Approximate values from a learned model for known or invented materials (not calculations)

Cd₂SeTe(001)/Sc₅Sn₃ interface by ML-r²SCAN -> interface energy E_int -0.94 J/m^2
BeTe(110)/ZrNi₂Ga interface by ML-r²SCAN -> interface energy E_int 0.32 J/m^2